Surrogate-model predictions (not simulated directly)

## (001) Rb2CrO4 surface in Pnma, orthorhombic
ML-r²SCAN results
predicted gap at face: 3.35 eV

## (010) Ra2Ge2Te5 surface in Pna21, orthorhombic
ML-r2SCAN+rVV10 results
predicted gap at face: 0.94 eV

## (0001) ordered In0.5Al1.5O3 surface in R-3, rhombohedral
ML-r²SCAN results
predicted gap at face: 3.42 eV

## In2AgVO6 in C2/c, (001) surface
ML-r2SCAN+U results
predicted gap at face: 1.78 eV

## (010) WB2O6 surface in P21212, orthorhombic
ML-r2SCAN+U results
predicted gap at face: 3.22 eV

## FeInO3 in R3c, (11-20) surface
ML-r²SCAN results
predicted gap at face: 1.80 eV

## CuGaO2 in R-3m, (10-11) surface
ML-r2SCAN+U results
predicted gap at face: 0.84 eV

## (010) Sb3O4Cl surface in P2/c, monoclinic
ML-r²SCAN results
predicted gap at face: 3.15 eV